Estimated by a model fitted to DFT

Calculations on a single Ta atom replacing Hf next to one W atom in place of a host Hf atom in m-HfO2 with surrogate HSE06 (remark: shallow levels aren't counted) yield a transition level above valence band (+1/0) of 4.5 eV.